La2IrAgBi4 (P-4m2) | ML-r²SCAN+rVV10 | plasma frequency 3.98 eV
Yb6Al3Cu2Si4 (No. 159) | ML-DFT (r2SCAN) | plasma frequency 1.77 eV